# Output of a DFT surrogate for possibly hypothetical materials (not first-principles results)

We ran ML-r2SCAN with HSE06 band edges on Cu_Sc in scandium orthoniobate (ScNbO4) (space group P2/c) (in the growth that favours it most) (remark: further charges may be stable) and found that its defect formation energy at the valence band maximum (q = -1) is 3.28 eV.
When Tl2GeIBrO2 (space group I4mm) is calculated with ML-r2SCAN+rVV10, the estimated smallest direct gap is 1.50 eV.
We ran ML-r2SCAN+rVV10 on BaSr7Cu2Rh (space group Cmmm) and found that its volume scaling exponent of the magnetic moment is -0.07.
When MnPdGe (space group P-62m) is calculated with ML-DFT (r2SCAN), the widest phononic band gap is 7 cm^-1.
When Nd24Te3P20Se (space group P1) is calculated with ML-DFT (r2SCAN), the worst-axis ρ_0λ is 40.7 ×10⁻¹⁶ Ω m².
When La2AlCr2GaO12 (space group P-6m2) is calculated with ML-r2SCAN+U, the saturation magnetization is 0.006 T.
We ran ML-DFT (r2SCAN) on YScNb2O8 (space group I-4m2) and found that its reflectance R (hν < E_g) is 0.122.
When La4ZrTi2Zn6 (space group Immm) is calculated with ML-DFT (r2SCAN), the interband contribution to ε_2 at 0.75 eV is 47.7.